Machine-learning estimates, not calculations

Compound  Space group  System  Method  Result
ordered Hf0.5Zr0.5O2  Pc  tungsten–strontium complex (W(Hf)–Sr(Hf)), an ordered alloy  estimated DFT-HSE06  binding energy (positive if they attract) (Sr_Hf(-2) + W_Hf(+1) → Sr_Hf–W_Hf(-1)) 0.55 eV
Si2N2O  Cmc21  iron–vacancy complex (Fe(i)–V(N))  ML-predicted DFT-HSE06  binding energy (positive if they attract) (v_N(0) + Fe_i(+1) → v_N–Fe_i(+1)) 2.03 eV
HfSiO4  I41/amd  Cl on O's site next to La on Hf's site  estimated DFT-HSE06  binding energy (positive if they attract) (Cl_O(-1) + La_Hf(-1) → Cl_O–La_Hf(-2)) 0 eV
Si  -  chlorine–silver complex (Cl(i)–Ag(Si))  ML-predicted DFT-HSE06  binding energy (positive if they attract) (Fermi level at the valence band's top) 0.71 eV
monoclinic ZrO2  P21/c  sodium–cadmium complex (Na(i)–Cd(Zr))  surrogate DFT-HSE06  binding energy (positive if they attract) (Cd_Zr(-2) + Na_i(+1) → Cd_Zr–Na_i(-1)) 0.91 eV
GaN  -  nitrogen–arsenic complex (N(Ga)–As(N))  ML-estimated DFT-HSE06  binding energy (positive if they attract) (Fermi level at mid-gap) 1.86 eV
α-quartz SiO2  -  vanadium at an interstitial site complexed with niobium substituting for silicon  ML-DFT-HSE06  binding energy (positive if they attract) (Nb_Si(+1) + vanadium_i(+2) → Nb_Si–vanadium_i(+3)) -1.36 eV
theta-Al2O3  -  chromium–sodium complex (Cr(i)–Na(Al))  ML-estimated DFT-HSE06  binding energy (positive if they attract) (Na_Al(-1) + Cr_i(+2) → Na_Al–Cr_i(+1)) 2.94 eV
β-Si3N4  P63/m  strontium–sodium complex (Sr(Si)–Na(Si))  ML-DFT-HSE06  binding energy (positive if they attract) (Na_Si(0) + Sr_Si(0) → Na_Si–Sr_Si(0)) 2.54 eV
zinc blende Si0.5Ge0.5  F-43m  sodium–antimony complex (Na(i)–Sb(Ge)), an ordered alloy  ML-predicted DFT-HSE06  binding energy (positive if they attract) (Sb_Ge(+1) + Na_i(+1) + 2 e⁻ → Sb_Ge–Na_i(0)) 0.11 eV
CuAu-type In0.5Ga0.5As  -  beryllium–aluminum complex (Be(Ga)–Al(In)), an ordered alloy  ML-estimated DFT-HSE06  binding energy (positive if they attract) (between neutral defects) -0.06 eV
β-Ga2O3  C2/m  hydrogen–titanium complex (H(i)–Ti(Ga))  ML-predicted DFT-HSE06  binding energy (positive if they attract) (Ti_Ga(+1) + H_i(+1) → Ti_Ga–H_i(+2)) -0.39 eV